Machine-learning estimates, not calculations

Formula & Symmetry & Case & Functional & Remark & Result \\
\hline
anatase TiO₂ & - & Snᵢ migration, q=+2 & surrogate HSE06 & - & migration barrier 1.27 eV \\
alpha-quartz SiO2 & P3221 & B on Si's site next to I on O's site & ML-predicted HSE06 & - & binding energy of the complex (isolated defects minus complex) for Fermi energy at mid-gap 2.57 eV \\
HfSiO4 & I41/amd & Te migration by the interstitial mechanism, zircon-type, charge +4 & surrogate HSE06 & - & migration barrier 2.01 eV \\
GaAs & - & Si–Te complex (Si_Ga–Te_As) & ML-estimated HSE06 & shallow levels aren't counted & ε(0/2+) − E_v 1.22 eV \\